Estimated by a model fitted to DFT

Task: estimate the ML-predicted r2SCAN+rVV10 result for the HfH<sub>2</sub>(101)/tetragonal BaTiO<sub>3</sub>(100) interface (remark: this method failed a lab check: work of separation).
Answer: W<sub>sep</sub> 2.03 J m⁻²

Q: What does ML-predicted r2SCAN+rVV10 give for the Hf(10-11)/BaTe<sub>3</sub>(100) interface (remark: this method failed a lab check: work of separation)?
A: The W<sub>sep</sub> is 2.88 J m⁻².

Q: What does ML-predicted r2SCAN+rVV10 give for Fm-3m DyH2(110) on I41/amd Sn(101)?
A: The W<sub>sep</sub> is 1.22 J m⁻².

Q: What does ML-predicted r2SCAN+rVV10 give for P4/mmm BaNb7O9(001) on R-3m RbLuSe2(0001) (remark: this method failed a lab check: work of separation)?
A: The W<sub>sep</sub> is 0.35 J m⁻².